Machine-learning estimates for materials that may not exist (not first-principles results).

ML-r2SCAN+rVV10 predicts that ZrSe2 monolayer in contact with Tl(0001) has a rigid work of separation of 0.62 J m⁻².
ML-r2SCAN+rVV10 predicts that monolayer PdS2 on Rh(110) has a rigid work of separation of 2.54 J m⁻².